Approximate values from a learned model for possibly hypothetical materials.

At the ML-r²SCAN level, MgInSiN3 (P42nm, #102) shows a conduction-band effective mass of 0.29 m0.
At the ML-r2SCAN+rVV10 level, MnCu3Bi9Te12Se4 (I-42m, #121) (remark: without LO-TO splitting) shows a highest-frequency Γ mode without LO–TO splitting of 183 cm^-1.
At the ML-r²SCAN level, BaCaInPO6 (F-43m, #216) shows an effective hole mass of 2.04 m0.
According to ML-r2SCAN+U, the (100) surface of NaVO3 (Cmcm) (from the bulk band edges) has an IP of 7.07 eV.
At the ML-r2SCAN+rVV10 level, Pt2TiS6 (C2/m) (at 300 K) shows an isotopically pure lattice thermal conductivity of 20.8 W/m·K.
At the ML-r²SCAN level, AgScS2 (P-3m1, #164) shows an effective hole mass of 0.56 m0.
At the ML-PBEsol level, a (103) slab of La2CuCoN2 (P42/mnm, #136) shows a surface energy of 1.28 J m⁻².
At the ML-r2SCAN with HSE06 band edges level, ZrNi2Si2 on diamond(001) (remark: this method failed a lab check) shows an electron Schottky barrier of 4.29 eV.
At the ML-r²SCAN level, SrPd2SiP (I4mm, #107) shows an incompressibility of 106 GPa.
At the ML-r²SCAN level, the (110) surface of Co2PdSi2 (P4/mbm) shows a surface energy of 1.87 J m⁻².
At the ML-r²SCAN level, a (321) slab of ScCoSn4 (I4/mcm, #140) shows a work function φ of 4.13 eV.
At the ML-r2SCAN+rVV10 with HSE06 band edges level, Ia-3 La2O3(110) on I4mm BaSrTi2O6(100) [perovskite (110)] shows a valence band step from BaSrTi2O6 to La2O3 of 0.13 eV.
According to ML-r2SCAN+rVV10, I-42d CdSiAs2(110) on P63mc AlN(11-20), fit 4 (remark: this method failed a lab check) has a W_sep of 1.17 J m⁻².
According to ML-r2SCAN with hybrid band edges, the In2AsP/amorphous Nb0.6Ti0.4O2.3 interface (remark: a learned potential made the glass; this method failed a lab check) has a conduction band step from In2AsP to Nb0.6Ti0.4O2.3 of 1.61 eV.
According to an ML model of a learned potential, Ti–Ge–O–N glass (22.4 at.% Ti, 13.8 at.% Ge, 46.6 at.% O and 17.2 at.% N) has a mass density of 4.25 g cm⁻³.
According to an ML model of a dielectric-dependent hybrid + SOC, La0.5Y0.5ScO3/K0.5Na0.5Ta0.75Nb0.25O3 on La0.5Bi0.5ScO3(001) (remark: this method failed a lab check) has a conduction band step from La0.5Y0.5ScO3 to K0.5Na0.5Ta0.75Nb0.25O3 of -2.68 eV.